## intermetallic Sr2Au5Ni5 [I4mm, No. 107]
ML-r2SCAN results
ε″ (interband, 2 eV): 16.5

## Pnma NdScO3(100) on F-43m LiAlSi(110)
ML-r2SCAN+rVV10 results
dipole potential step across the interface: -1.03 eV

## strontium silver gold silicide (Sr2AgAu6Si) [C2/m, No. 12]
ML-r2SCAN results
average volume per atom: 23.2 Å3/atom

## ThTeO6H2 [Pnma, No. 62]
ML-r2SCAN shifted to the HSE06 gap results
estimated E_onset − Eg: 0.267 eV

## ErCu3O2(WO3)2Br [Pmmn]
ML-r2SCAN results
44 component of the elastic stiffness tensor in Voigt notation: 26.4 GPa

## Si24PbI2O53 [P21, No. 4]
ML-r2SCAN+rVV10 and r2SCAN results
33 component of the elastic stiffness tensor in Voigt notation: 72 GPa

## intermetallic Zr8PtZn3 [P4/mmm, No. 123]
ML-r2SCAN results
average sound velocity: 2.72 km s⁻¹

## WV2TiSb4O20 [P2, No. 3], at 300 K
ML-r2SCAN+U results
lattice thermal diffusivity (D_lat): 1.52 mm²/s